None of the values below was calculated or measured; each is a machine-learned estimate of what the named method would yield. Some random noise has been added.

According to estimated HSE06, the trap binding energy (last interstitial only, all species neutral, positive if trapped) for a dopant-vacancy complex of composition Sb3V in Ge after capturing a single Nb interstitial equals about 2.0 eV.
The estimated HSE06 functional places the binding energy of the added interstitial for Si (Fd-3m) containing interstitial Ti attached to a complex of one vacancy and one Sn on adjoining lattice sites (remark: all defects neutral) at about 2.3 eV.
Next is the 1NN complex of Sr on the Si sublattice with an extra Cr atom between lattice sites in SiGe, ordered as zinc blende (the real alloy is random), where estimated HSE06 puts the neutral-state binding energy at about 2.4 eV.
Estimated HSE06 neutral-pair binding energy (positive when the pair is more stable than its separate neutral parts) for a pair of adjacent defects in germanium comprising one N atom in place of a host Ge atom and substitutional B on the Ge site: about 0.9 eV.
Density functional theory with estimated HSE06 puts the binding energy (separated minus paired, all defects neutral) for substitutional Sr on the Ge site with one Co atom in an interstitial position as its nearest neighbour in SiGe (F-43m) at about 2.65 eV.
Question: For a single Au interstitial immediately neighbouring Cd on the Si sublattice in SiGe (F-43m), what is the binding energy (drop in energy from two distant neutral defects to one neutral pair) in estimated HSE06? Answer: 1.55 eV.
Density functional theory with estimated HSE06 puts the full dissociation energy (cost of separating the cluster into a vacancy and individual dopants, all neutral) for a monovacancy with one S and three Se substituted in its first shell in Ge at 8.5 eV.
The estimated HSE06 value of the total binding energy (fully separated minus clustered, neutral charge states throughout) for the PSb2V complex in silicon is about 5.1 eV.
